| compound | theory | remark | work of interfacial separation [J m-2] |
|---|---|---|---|
| hexagonal BN(0001) with a ZrS₂(0001) overlayer, fit 2 | ML-r2SCAN+rVV10 | this method failed a lab check | 0.28 |
| P21/m MoTe2(001) on Fm-3m NaF(100) | ML-r2SCAN+rVV10 | this method failed a lab check | 0.24 |
| MgSe₂(100) with a Nd₂O₂Te(102) overlayer | ML-r2SCAN+rVV10 | this method failed a lab check | 0.65 |
| Ti(0001) with a MgMoN₂(0001) overlayer | ML-r2SCAN+rVV10 | this method failed a lab check | 3.36 |
| ZnGa₂O₄(100) with an Au(111) overlayer | ML-r2SCAN+rVV10 | this method failed a lab check | 1.04 |
| Ta₂O₅(100) with a Rb₂S(111) overlayer | ML-r2SCAN+rVV10 | this method failed a lab check | 0.38 |
| TiO₂(100) (P4₂/mnm) with a TaSi₂(101̄1) overlayer | ML-r2SCAN+rVV10 | this method failed a lab check | 1.17 |
| Si(110) with a Ni₃S₂(101̄1) overlayer, fit 3 | ML-r2SCAN+rVV10 | this method failed a lab check | 1.78 |